Estimates for ideal, clean interfaces

When P-62m TaN(10-11) on R-3m RbNdO2(10-14) is calculated with ML-r2SCAN+rVV10 (remark: this method failed a lab check: work of separation), the work of separation is 1.11 J/m².

When the NbP(103)/TaN(11-20) [P-62m] interface is calculated with ML-r2SCAN+rVV10, the work of separation is 1.38 J/m².

We ran ML-r2SCAN+rVV10 on the tetragonal YSi2(103)/AgInS2(101) interface (remark: this method failed a lab check: work of separation) and found that its work of separation is 0.92 J/m².

We ran ML-r2SCAN+rVV10 on the TaMoN(001)/Ag4SiO4(111) interface (remark: this method failed a lab check: work of separation) and found that its work of separation is 1.58 J/m².

When the Bi(0001)/CaCrO4(110) interface is calculated with ML-r2SCAN+rVV10 (remark: this method failed a lab check: work of separation), the work of separation is 0.31 J/m².

We ran ML-r2SCAN+rVV10 on the Ag2SiO3(010)/SiO2(101) [I-42d] interface and found that its work of separation is 1.59 J/m².

When the LaTaO4(100)/Si3Ge(112) [diamond structure (110)] interface is calculated with ML-r2SCAN+rVV10, the work of separation is 1.16 J/m².

When Pm-3m NiAl(110) on R-3 Pd20Te7(01-12) is calculated with ML-r2SCAN+rVV10, the work of separation is 2.83 J/m².